| Compound | Theory | Remark | Formation energy per atom (E_form) [eV atom⁻¹] |
|---|---|---|---|
| amorphous Ga–Se (26 at.% Ga and 74 at.% Se) | ML-r2SCAN+rVV10 | a learned potential made the glass | -0.33 |